ML-DFT-HSE06 gives the iron tantalum oxide FeTaO4 (No. 63) an ε_inf of 4.36.